Ni3SnO5 (space group P3); ML-r2SCAN+U; electron effective mass: 0.3 electron masses
LaNiBr (space group P-3m1, no. 164), temperature: 300; ML-r2SCAN+rVV10; mean lattice thermal conductivity with one isotope of each element at 300 K by the Boltzmann equation in r2SCAN: 3.1 W/(m K)
amorphous Ge0.34Sb0.16Te0.5; ML-r2SCAN+rVV10 (remark: a learned potential made the glass); density: 5.7 g/cm³
Co3(AsO4)2 (cobalt arsenate) (space group P21/c, no. 14); ML-r2SCAN+U; hole mass: 11 m_e
In0.6875Ga0.3125P/Al0.5625Ga0.4375P0.1875Sb0.8125, pseudomorphic on GaAs(110); ML-HSE06 with spin–orbit coupling (remark: this method failed a lab check); electron barrier from the first layer into the second: -0.1 eV
Y16Mg3Sc3Al5Pd6 (space group Immm, no. 71); ML-r²SCAN; formation energy: -0.5 eV per atom
Ge2OSe (space group R3m), In on Ge's site, in the growth that favours it most; ML-r2SCAN+rVV10 with HSE06 band edges (remark: further charges may be stable); formation energy with Fermi level in mid gap: 0.5 eV
GaTeCl (space group Pnnm, no. 58), fluorine incorporated on the tellurium sublattice, growth conditions giving the lowest defect formation energy; ML-r2SCAN+rVV10 with HSE06 band edges (remark: further charges may be stable); formation energy with Fermi level in mid gap: 1.7 eV
amorphous La72Sb28 oxynitride with 23% N; ML-r²SCAN (remark: a learned potential made the glass); formation energy: -2.5 eV/atom
amorphous ZnBOxNy (Zn:B = 69:31, O:N = 72:28); ML-r²SCAN (remark: a learned potential made the glass); static dielectric constant: 11
AgRh2O4 (space group P2/m, no. 10); ML-r²SCAN; plasma frequency: 1.7 eV
Co3B2 (space group Cmc21); ML-r2SCAN, from the Fermi surface; mean plasma frequency: 2.8 eV
a-ZrO2–Nb3Hf interface; ML-r²SCAN (remark: a learned potential made the glass); unrelaxed work of separation: 3.7 J/m²
Rb2Ga2P2S9 (space group Pmn21); ML-r2SCAN+rVV10; hole mass: 2.9 m_e
Ce4PuS10 (space group I4/m, no. 87), (0 0 1)-oriented surface, from the bulk band edges; ML-HSE; ionization energy: 6.4 eV
GaIr2Te3 (space group P-3m1); ML-r2SCAN+rVV10; plasma frequency: 3.4 eV